Machine-learning estimates, not calculations

trigonal Ti2O (01-11) on tetragonal FePt (001) | ML-estimated r2SCAN+rVV10 | ideal work of separation: 4.4 J/m2